Machine-learning estimates, not calculations

According to estimated HSE06, W on Hf's site next to interstitial Mn in monoclinic HfO2 (remark: shallow levels aren't counted) has a position of the +4/+3 level above the VBM of 2.04 eV.